Estimates from a network trained on simulations for materials that may not exist (not simulated directly):

According to ML-DFT (r2SCAN), the (111) surface of tetragonal BiLa4Sb2 (I-42d) has a work function of 2.99 eV. At the ML-DFT (r2SCAN) level, orthorhombic TiSi12Mg3 (Pmmm) shows a ΔEf of 0.03 eV atom⁻¹. At the ML-r²SCAN+rVV10 level, monolayer GaSe supported on VN(100) shows an unrelaxed work of separation W_sep of 0.44 J m-2. According to ML-DFT (r2SCAN), orthorhombic WCa2O5 (Pnma) has a direction-averaged phonon thermal conductivity of the isotopically pure crystal at 300 K from the Boltzmann transport equation with r2SCAN of 3.21 W/(m·K). At the ML-r²SCAN with HSE06's shift level, amorphous 78.8SnO2·21.2Al2O3 (remark: a learned potential made the glass; this method failed a lab check) shows a predicted Tauc gap of 2.77 eV. At the ML-DFT (r2SCAN) level, tetragonal BiK2SbO6 (P4/mmm) shows a predicted VBM–CBM gap of 0.00 eV. According to ML-r²SCAN with HSE06 band edges, the As_O defect in orthorhombic WPbZn4O8 (Cmc21) (remark: further charges may be stable) has a (+1/0) donor level above the valence band of 1.64 eV. According to ML-DFT (r2SCAN), dilute-limit Pd incorporation in tetragonal Pb (I41/amd) has a ΔH_sol (elemental solute reference) of -0.11 eV. According to ML-DFT (r2SCAN), the (101) surface of Cu15Zn (P4/mmm) has a r2SCAN Ead(H2O) of -0.43 eV. According to ML-DFT (r2SCAN), orthorhombic FeAlBeMg3Y3 (Immm) has a predicted VBM–CBM gap of 0.00 eV. At the ML-r²SCAN with HSE06 band edges level, the Mg_Y defect in monoclinic Al2Y4O9 (P21/c) (defect formation energy minimized over growth conditions) (remark: further charges may be stable) shows a formation energy with the Fermi level at midgap of 0.69 eV. According to ML-r²SCAN with HSE06 band edges, the V_S defect in monoclinic BeAg2SiSe2S2 (C2) (remark: further charges may be stable) has a (0/-1) acceptor level above the valence band of 2.04 eV.